Properties predicted by machine learning for known or invented materials (not simulated directly).

Within ML-r2SCAN, the (111) surface of Na4Al4Cu3Ag (space group Pnma) is found to have a surface energy per unit area of 0.64 J m-2.

Within ML-r2SCAN+rVV10, Y2ZnAs2Se (space group P63mc) is found to have a hole mass of 0.39 m0.

The (110) face of NdInVN3 (space group P4/mmm) was studied in ML-RPBE, where its N adsorption energy (RPBE) equals 0.43 eV.

Within ML-r2SCAN with HSE06 band edges, diamond(001) contacted by MgIr2 (remark: this method failed a lab check) is found to have a ΦBn of 4.33 eV.

Within ML-HSE06, YBiO3 (space group Cm) is found to have an optical permittivity ε_opt of 4.14.

Within ML-r2SCAN, Ra4MnGa2Se6F4 (space group Cmce) is found to have a modulus of rigidity of 22.3 GPa.

Within ML-r2SCAN with HSE06's shift, a-Ge-Ti-Si-O (cation ratio Ge:Ti:Si = 56:22:22) (remark: a learned potential made the glass; this method failed a lab check) is found to have a predicted Tauc-plot optical bandgap of 4.95 eV.

Within ML-r2SCAN, Y5Ir4Pd (space group P4/mmm) is found to have a formation energy of -0.89 eV atom⁻¹.